Gd9Mn3Al3Se7O14 (space group P63) by ML-DFT-r2SCAN → heat capacity per unit mass at constant volume and 298 K 0.310 kJ/(kg K)
MgTaF7 (space group R3) by ML-DFT-r2SCAN → heat capacity per unit mass at constant volume and 298 K 0.538 kJ/(kg K)
Ca4MnTiO8 (space group Cmmm) by ML-r²SCAN+U → heat capacity per unit mass at constant volume and 298 K 0.700 kJ/(kg K)
YRhGa (space group Pnma) by ML-DFT-r2SCAN → heat capacity per unit mass at constant volume and 298 K 0.275 kJ/(kg K)
InScAsP (space group R3m) by ML-r²SCAN+rVV10 → heat capacity per unit mass at constant volume and 298 K 0.348 kJ/(kg K)
NbAg3Bi2Ru2O11 (space group P-6m2) by ML-r²SCAN+rVV10 → heat capacity per unit mass at constant volume and 298 K 0.315 kJ/(kg K)
Rb4B9S9 (space group P-1) by ML-DFT-r2SCAN → heat capacity per unit mass at constant volume and 298 K 0.530 kJ/(kg K)
Li2SiS3 (space group C2/m) by ML-r²SCAN+rVV10 → heat capacity per unit mass at constant volume and 298 K 0.923 kJ/(kg K)
CsAuTe (space group Pmma) by ML-r²SCAN+rVV10 → heat capacity per unit mass at constant volume and 298 K 0.161 kJ/(kg K)
Ba2RuNbO6 (space group Fm-3m) by ML-DFT-r2SCAN → heat capacity per unit mass at constant volume and 298 K 0.358 kJ/(kg K)
Ca3Zn5 (space group Cmcm) by ML-DFT-r2SCAN → heat capacity per unit mass at constant volume and 298 K 0.437 kJ/(kg K)
MgICl (space group P-42m) by ML-r²SCAN+rVV10 → heat capacity per unit mass at constant volume and 298 K 0.378 kJ/(kg K)
YNi4Au (space group F-43m) by ML-DFT-r2SCAN → heat capacity per unit mass at constant volume and 298 K 0.268 kJ/(kg K)
Ca2ScWO6 (space group C2/m) by ML-DFT-r2SCAN → heat capacity per unit mass at constant volume and 298 K 0.486 kJ/(kg K)
Ba2Mg5Si8O22F2 (space group P4/m) by ML-DFT-r2SCAN → heat capacity per unit mass at constant volume and 298 K 0.627 kJ/(kg K)
Mg7Ge8O22(O2) (space group C2/m) by ML-DFT-r2SCAN → heat capacity per unit mass at constant volume and 298 K 0.609 kJ/(kg K)